Machine-learning estimates, not calculations

With estimated HSE06, we obtain for the first-neighbour pair formed by one Re atom in place of a host Hf atom and N substituting for O in monoclinic HfO2 (remark: shallow levels aren't counted) a (0/-1) level measured from the valence band maximum of 4.22 eV.
Calculations on the K_Al-Mg_Al pair in θ-Al2O3 with surrogate HSE06 (remark: shallow levels aren't counted) yield a +2/+1 thermodynamic level (from VBM) of 0.12 eV.
Calculations on a single Cu interstitial directly beside one Li atom in place of a host Si atom in quartz (SiO2) (P3221) with surrogate HSE06 yield a pair binding energy (Li_Si(0) + Cu_i(+1) → Li_Si–Cu_i(+1)) of 3.36 eV.